Approximate values from a learned model.

We ran ML-r2SCAN on Ba₂Zn₄Ga₃Sn (space group P-4m2) and found that its quasi-static Q_LSPR (−ε_1/ε_2) at 633 nm is 0.1.
When CrFe₃Si₄ (space group R3) is calculated with ML-r2SCAN, the quasi-static Q_LSPR (−ε_1/ε_2) at 633 nm is 0.0.
When Nb₂Co₂Al (space group P4/mbm) is calculated with ML-r2SCAN, the quasi-static Q_LSPR (−ε_1/ε_2) at 633 nm is 0.0.
We ran ML-r2SCAN on Sr₂Mg₂Al₃Pt₄Rh (space group P-4m2) and found that its quasi-static Q_LSPR (−ε_1/ε_2) at 633 nm is 0.6.
When Hf₅Ta₅Pd₂Pt₂ (space group Pmm2) is calculated with ML-r2SCAN, the quasi-static Q_LSPR (−ε_1/ε_2) at 633 nm is 0.1.
We ran ML-r2SCAN on Ca₄NiPd₃ (space group C2/m) and found that its quasi-static Q_LSPR (−ε_1/ε_2) at 633 nm is 0.4.
When LuNiGa2 (space group Cmcm) is calculated with ML-r2SCAN, the quasi-static Q_LSPR (−ε_1/ε_2) at 633 nm is 0.1.
We ran ML-r2SCAN on Sr4InNi27Ir4 (space group F-43m) and found that its quasi-static Q_LSPR (−ε_1/ε_2) at 633 nm is 0.3.